# Predictions of a model fitted to DFT for materials that may not exist (not calculations)

With ML-r²SCAN+rVV10, we obtain for amorphous C46Si31Al23 oxide (remark: a learned potential made the glass) an E-modulus of 52.3 GPa.